Ho2O2Se(001) surface [I4/mmm] was studied in ML-r2SCAN meta-GGA (remark: 4f levels left out), where its ionisation energy equals 6.58 eV.
Within an ML model of a dielectric-dependent hybrid + spin-orbit coupling, the β-Al1.25In0.5Ga0.25O3–β-Al0.5Ga1.5O3 heterointerface, (010) orientation, at the in-plane lattice constant of β-Al0.5In0.25Ga1.25O3 (remark: this method failed a lab check) is found to have a valence band lineup (β-Al1.25In0.5Ga0.25O3 measured from β-Al0.5Ga1.5O3) of -0.23 eV.
Within ML-r2SCAN+rVV10, Pm-3m YZn(100) on Fm-3m LiF(100) (remark: this method failed a lab check) is found to have a work of separation W_sep of 0.39 J/m2.
Within ML-r2SCAN+rVV10, Al20.3Ge18O52.5N9.3 glass (remark: a learned potential made the glass) is found to have a Young's modulus E of 124 GPa.
PaNiAg4 [P4/nmm] was studied in ML-r2SCAN meta-GGA, where its rigidity modulus equals 34.6 GPa.
Hf25.6La4.8Ti3.8O65.9 glass was studied in ML-r2SCAN meta-GGA (remark: a learned potential made the glass), where its static dielectric constant equals 20.8.
Within ML-r2SCAN+rVV10, C8H18ClLiN2O4 [Fdd2] is found to have a me* of 6.1 m0.
Mo(110) on MgGa2O4(001) (spinel structure) was studied in ML-r2SCAN+rVV10 with HSE06 band edges, where its Schottky barrier to the conduction band equals 1.12 eV.
Ca3Be2Cu4Sn3Te12 [I-4] (for T = 300 K) was studied in ML-r2SCAN meta-GGA, where its κL (isotopically pure) equals 0.51 W m⁻¹ K⁻¹.
Within ML-r2SCAN meta-GGA, RuNi9Ta2 [P4/mmm] is found to have an E_f of -0.17 eV per atom.
Within ML-r2SCAN+rVV10, Pn-3m Cu2O(110) with a P-4m2 AlInAs2(112) [zincblende (110)] overlayer (remark: this method failed a lab check) is found to have a work of separation W_sep of 1.40 J/m2.
Within ML-r2SCAN+rVV10, the Bi(0001)/W5Si3-structured Mo5Si3(101) interface (remark: this method failed a lab check) is found to have a work of separation W_sep of 1.54 J/m2.